Rough figures, taken from calculations and perturbed at random.

The predicted valence-band edge of PbFI above that of SbI3 for a SbI3/PbFI van der Waals heterostructure (remark: this method failed a lab check: barrier for holes), using approximate r2SCAN+rVV10 with HSE06 band edges, is -0.97 eV.
For BiOCl on MoSeTe (remark: this method failed a lab check: barrier for holes), we find the approximate r2SCAN+rVV10 with HSE06 band edges valence-band edge of MoSeTe above that of BiOCl to be 3.12 eV.
For the valence-band edge of LaOCl above that of LaOBr of LaOBr on LaOCl (remark: this method failed a lab check: barrier for holes), approximate r2SCAN+rVV10 with HSE06 band edges yields 0.2 eV.
In the approximate r2SCAN+rVV10 with HSE06 band edges description of GaTe on BiOBr (remark: this method failed a lab check: barrier for holes), the valence-band edge of BiOBr above that of GaTe is about -2.39 eV.
The predicted valence-band edge of WSe2 above that of BiOCl for BiOCl on WSe2 (remark: this method failed a lab check: barrier for holes), using approximate r2SCAN+rVV10 with HSE06 band edges, is about 3.37 eV.
Based on approximate r2SCAN+rVV10 with HSE06 band edges, the valence-band edge of MoSSe above that of HfS2 for a HfS2/MoSSe van der Waals heterostructure (remark: this method failed a lab check: barrier for holes) is estimated at about 0.92 eV.
Density functional theory with approximate r2SCAN+rVV10 with HSE06 band edges puts the valence-band edge of WSe2 above that of PtSeTe for a PtSeTe/WSe2 van der Waals heterostructure (remark: this method failed a lab check: barrier for holes) at -0.2 eV.
Density functional theory with approximate r2SCAN+rVV10 with HSE06 band edges puts the valence-band edge of SnS above that of CH for a CH/SnS van der Waals heterostructure (remark: this method failed a lab check: barrier for holes) at about 0.01 eV.
Q: What is the approximate r2SCAN+rVV10 with HSE06 band edges valence-band edge of BiBrTe above that of SrFI for SrFI on BiBrTe (remark: this method failed a lab check: barrier for holes)? A: about 1.13 eV.
For a MoxW1−xTe2 (x = 0.25)/In2Se3-oct van der Waals heterostructure (remark: unreliable, as it has next to no gap; this method failed a lab check: barrier for holes), the valence-band edge of In2Se3-oct above that of Mo0.25W0.75Te2 at the approximate r2SCAN+rVV10 with HSE06 band edges level of theory is about -1.9 eV.
Density functional theory with approximate r2SCAN+rVV10 with HSE06 band edges puts the valence-band edge of MoSi2N4 above that of SnSe2 for a SnSe2/MoSi2N4 van der Waals heterostructure (remark: this method failed a lab check: barrier for holes) at about 1.08 eV.
Going by approximate r2SCAN+rVV10 with HSE06 band edges, the valence-band edge of HfNCl above that of SnS2 for a SnS2/HfNCl van der Waals heterostructure (remark: this method failed a lab check: barrier for holes) should be -0.24 eV.
When a CaFI/arsenene van der Waals heterostructure (remark: this method failed a lab check: barrier for holes) is treated with approximate r2SCAN+rVV10 with HSE06 band edges, the valence-band edge of arsenene above that of CaFI is 1.24 eV.
Approximate r2SCAN+rVV10 with HSE06 band edges | a PtSeTe/In2Se3-oct van der Waals heterostructure (remark: unreliable, as it has next to no gap; this method failed a lab check: barrier for holes) | valence-band edge of In2Se3-oct above that of PtSeTe | about -1.6 eV
Property: valence-band edge of SnSe2 above that of LaOCl; system: a LaOCl/SnSe2 van der Waals heterostructure (remark: this method failed a lab check: barrier for holes); approximate r2SCAN+rVV10 with HSE06 band edges value: about 1.1 eV.
